Machine-learning estimates, not calculations

* ThSe(100) [Fm-3m]/Ti3Al(10-10) [P6_3/mmc] interface: ML-r2SCAN+rVV10 work of separation 2.24 J m-2
* PtSb(10-10) [P6_3/mmc]/Ca2PI(0001) [R-3m] interface: ML-r2SCAN+rVV10 (remark: this method failed a lab check: work of separation) work of separation 0.2 J m-2
* Cmcm SnSe(010) on I4/mmm Ba2SnO4(001): ML-r2SCAN+rVV10 work of separation 0.67 J m-2
* TaTe2(20-1) [C2/m]/Pt3Si(110) [C2/m] interface: ML-r2SCAN+rVV10 work of separation 1.14 J m-2
* Fm-3m AcH2(111) on P-6m2 InSe(0001): ML-r2SCAN+rVV10 (remark: this method failed a lab check: work of separation) work of separation 1.3 J m-2
* PdGa(110) [P2_13]/PaIr3(110) [Pm-3m] interface: ML-r2SCAN+rVV10 work of separation 4.24 J m-2
* CoGe2(110) [Cmce]/6H SiC(0001)B interface: ML-r2SCAN+rVV10 (remark: this method failed a lab check: work of separation) work of separation 3.29 J m-2
* ScSe(100) [Fm-3m]/Ir3Si(101) [I4/mcm] interface: ML-r2SCAN+rVV10 work of separation 2.86 J m-2
* Mo2N(100) [I4_1/amd]/NbRu(111) [P4/mmm] interface: ML-r2SCAN+rVV10 work of separation 4.33 J m-2
* V(110) [Im-3m]/PtGe2(101) [Pnnm] interface: ML-r2SCAN+rVV10 work of separation 3.83 J m-2
* AuSn(10-11) [P6_3/mmc]/WSi2(110) [I4/mmm] interface: ML-r2SCAN+rVV10 work of separation 2.05 J m-2
* YRh2(111) [Fd-3m]/BN(111)A [F-43m] interface: ML-r2SCAN+rVV10 (remark: this method failed a lab check: work of separation) work of separation 3.45 J m-2
* Pm-3m HfIr3(111) on Pm-3m TmAu(111): ML-r2SCAN+rVV10 work of separation 3.47 J m-2
* HfN(100) [Fm-3m]/BaAg5(10-10) [P6/mmm] interface: ML-r2SCAN+rVV10 work of separation 1.7 J m-2
* P21/m HfTe3(001) on Pmmn Ag3Sn(100): ML-r2SCAN+rVV10 work of separation 0.74 J m-2
* Fe(110)/MgF2(101) stack: ML-r2SCAN+rVV10 (remark: this method failed a lab check: a work of adhesion's change between two substrates) work of separation 0.99 J m-2